Estimates for ideal, clean interfaces

Ag2GeS3(100) (Cmc21) with a SnS2(0001) (P-3m1) overlayer by ML-predicted r²SCAN+rVV10 -> work of interfacial separation 0.3 J m-2
Nb3B2(100) (P4/mbm) with a CuAl2(110) (I4/mcm) overlayer by ML-predicted r²SCAN+rVV10 -> work of interfacial separation 3.5 J m-2
CuAl(10-1) (C2/m) with a LuPd(100) (Pm-3m) overlayer by ML-predicted r²SCAN+rVV10 -> work of interfacial separation 3.1 J m-2
GaN(110) (F-43m) with a Zr3Te(110) (I-4) overlayer by ML-predicted r²SCAN+rVV10 (remark: this method failed a lab check: work of separation) -> work of interfacial separation 3.5 J m-2
Pm-3m MgPd(110) on P21/m HfS3(001) by ML-predicted r²SCAN+rVV10 (remark: this method failed a lab check: work of separation) -> work of interfacial separation 1.2 J m-2
P41212 Ti5Si4(101) on P6422 TaSi2(10-10) by ML-predicted r²SCAN+rVV10 -> work of interfacial separation 3.7 J m-2
Mg3Nb6O11(0001) (P-3m1) with a TiSe2(0001) (P-3m1) overlayer by ML-predicted r²SCAN+rVV10 (remark: this method failed a lab check: work of separation) -> work of interfacial separation 1.3 J m-2
TiS3(001) (P21/m) with a FeSe2(010) (Pnnm) overlayer by ML-predicted r²SCAN+rVV10 -> work of interfacial separation 0.3 J m-2
Ru4Si3(010) (Pnma) with a NiSi(001) (Pnma) overlayer by ML-predicted r²SCAN+rVV10 -> work of interfacial separation 3.4 J m-2
ZnRh2O4(110) (Fd-3m) with an Ag(100) (Fm-3m) overlayer by ML-predicted r²SCAN+rVV10 (remark: this method failed a lab check: work of separation) -> work of interfacial separation 1.9 J m-2
Fm-3m HoTe(100) on P42/mnm CrO2(110) by ML-predicted r²SCAN+rVV10 -> work of interfacial separation 2.7 J m-2
WSi2(001) (I4/mmm) with a WP2(021) (Cmc21) overlayer by ML-predicted r²SCAN+rVV10 -> work of interfacial separation 2.2 J m-2
Pnma Cr3C(011) on R-3c Ga2O3(01-12) by ML-predicted r²SCAN+rVV10 (remark: this method failed a lab check: work of separation) -> work of interfacial separation 3.1 J m-2
PdTe(10-10) (P63/mmc) with an YSe(100) (Fm-3m) overlayer by ML-predicted r²SCAN+rVV10 -> work of interfacial separation 1.3 J m-2
TiRu(111) (Pm-3m) with a Ti5Si3(0001) (P63/mcm) overlayer by ML-predicted r²SCAN+rVV10 -> work of interfacial separation 5.4 J m-2
LaSn3(110) (Pm-3m) with an YCu5(11-21) (P6/mmm) overlayer by ML-predicted r²SCAN+rVV10 -> work of interfacial separation 2.2 J m-2
P-6m2 WC(10-10) on P-421c Pd4S(110) by ML-predicted r²SCAN+rVV10 -> work of interfacial separation 3.6 J m-2
SrTl(110) (Pm-3m) with a HfSiS(001) (P4/nmm) overlayer by ML-predicted r²SCAN+rVV10 -> work of interfacial separation 0.8 J m-2
scheelite-type BaWO4(101)/RuAl(110) interface by ML-predicted r²SCAN+rVV10 (remark: this method failed a lab check: a work of adhesion's change between two substrates) -> work of separation (WoS) 0.5 J m-2
GaF3(01-12) (R-3c) with a HfMo2(111) (Fd-3m) overlayer by ML-predicted r²SCAN+rVV10 (remark: this method failed a lab check: work of separation) -> work of interfacial separation 2.5 J m-2
Li2S(110) (Fm-3m) with a CdS(100) (F-43m) overlayer by ML-predicted r²SCAN+rVV10 -> work of interfacial separation 0.6 J m-2
InI(001) (Cmcm) with a Co2AlSi2(11-20) (P-3m1) overlayer by ML-predicted r²SCAN+rVV10 (remark: this method failed a lab check: work of separation) -> work of interfacial separation 0.8 J m-2
TiSb2(101) (I4/mcm) with a Ti2InN(0001) (P63/mmc) overlayer by ML-predicted r²SCAN+rVV10 -> work of interfacial separation 3.5 J m-2
Sr(001) on Y2Si2O7(111) (thortveitite structure) by ML-predicted r²SCAN+rVV10 (remark: this method failed a lab check: a work of adhesion's change between two substrates) -> work of separation (WoS) 0.9 J m-2
R3m NiS(11-20) on Pm-3m AuZn(111) by ML-predicted r²SCAN+rVV10 -> work of interfacial separation 1.4 J m-2
Fm-3m LaS(100) on F-43m CdTe(100) by ML-predicted r²SCAN+rVV10 (remark: this method failed a lab check: work of separation) -> work of interfacial separation 0.9 J m-2
WN(0001) (P-6m2) with a Ni(100) (Fm-3m) overlayer by ML-predicted r²SCAN+rVV10 -> work of interfacial separation 6.1 J m-2
C2/m Ta2Te3(20-1) on Fm-3m Ir(111) by ML-predicted r²SCAN+rVV10 -> work of interfacial separation 1.3 J m-2
HfO2(010) (Pbca) with a Ni2In3(10-10) (P-3m1) overlayer by ML-predicted r²SCAN+rVV10 (remark: this method failed a lab check: work of separation) -> work of interfacial separation 1.1 J m-2
Fm-3m Ba2MgWO6(110) on R3m BaTiO3(11-20) by ML-predicted r²SCAN+rVV10 -> work of interfacial separation 0.9 J m-2
YP(100) (Fm-3m) with a CoAl(110) (Pm-3m) overlayer by ML-predicted r²SCAN+rVV10 -> work of interfacial separation 1.9 J m-2
LaYO3(001) (Pnma) with a SnF3(110) (Fm-3m) overlayer by ML-predicted r²SCAN+rVV10 -> work of interfacial separation 1.2 J m-2